Estimates, from a fitted model

The room-temperature ML-estimated atomic volume Ω in MnH₄SeP₂O₄ is 13.05 Å³.
The room-temperature ML-estimated high-frequency dielectric constant in IrI3 is 7.4.
The room-temperature ML-estimated band gap in Rb2AlF5 is 9.85 electronvolts.
The room-temperature ML-estimated formation enthalpy in terbium(III) selenide is -1.82 eV per atom.